Surrogate-model predictions

Calculations on Fe2B (101) on top of ZrTe (11-20) with ML-r²SCAN+rVV10 yield a W_sep of 2.41 J m-2.
Calculations on Pb (100) on top of MoSi2 (101) with ML-r²SCAN+rVV10 yield a W_sep of 1.55 J m-2.
With ML-r²SCAN+rVV10, we obtain for InTaO4 (010) on top of YFeO3 (110) a W_sep of 1.93 J m-2.
Calculations on the Ta (110)/corundum-structured In2O3 (0001) interface with ML-r²SCAN+rVV10 (remark: this method failed a lab check: a work of adhesion's change between two substrates) yield a W_sep of 3.63 J m-2.
Calculations on Ta2Si (101) on top of GaF3 (01-12) with ML-r²SCAN+rVV10 (remark: this method failed a lab check: work of separation) yield a W_sep of 1.33 J m-2.
Calculations on ZrSe3 (001) on top of NaI (110) with ML-r²SCAN+rVV10 yield a W_sep of 0.24 J m-2.
With ML-r²SCAN+rVV10, we obtain for P42/n Zr3Si(100) on Fdd2 Y3Ge5(011) a W_sep of 3.16 J m-2.
Calculations on SrAg5 (0001) on top of Sn (100) with ML-r²SCAN+rVV10 yield a W_sep of 1.6 J m-2.
With ML-r²SCAN+rVV10, we obtain for Ti5Te4 (100) on top of Co2AlSi2 (0001) a W_sep of 0.78 J m-2.
Calculations on Ni (100) on top of In4Se3 (010) with ML-r²SCAN+rVV10 (remark: this method failed a lab check: work of separation) yield a W_sep of 1.79 J m-2.
Calculations on YGa2 (0001) on top of PtTe2 (0001) with ML-r²SCAN+rVV10 yield a W_sep of 2.53 J m-2.
With ML-r²SCAN+rVV10, we obtain for NiSb (10-10) on top of Mo3Si (100) a W_sep of 2.9 J m-2.
With ML-r²SCAN+rVV10, we obtain for Pd (111) on top of AlB2-type YSi2 (10-11) a W_sep of 3.7 J m-2.
With ML-r²SCAN+rVV10, we obtain for Fm-3m CoSi2(111) on Cmcm TiSi2(010) a W_sep of 3.04 J m-2.
With ML-r²SCAN+rVV10, we obtain for Ti2O3 (0001) on top of VH2 (111) a W_sep of 2.11 J m-2.
With ML-r²SCAN+rVV10, we obtain for I4/mmm VNi3(112) on R-3m Sr3V2O8(0001) (remark: this method failed a lab check: work of separation) a W_sep of 1.34 J m-2.